ML-r2SCAN, without spin-orbit coupling, over all directions predicts that Mg6Al5GaO15 (C2/m) has an effective mass of electrons of 0.4 m₀.